Surrogate-model predictions for real and hypothetical materials.

Calculations on amorphous Sb29Te41S30 with ML-r2SCAN+rVV10 (remark: a learned potential made the glass) yield a tensile modulus of 20.7 GPa. With ML-r2SCAN+rVV10, we obtain for melt-quenched amorphous Sr–Zr–P–O (20.7 at.% Sr, 11.7 at.% Zr, 6.7 at.% P and 60.9 at.% O) (remark: a learned potential made the glass) a tensile modulus of 66 GPa.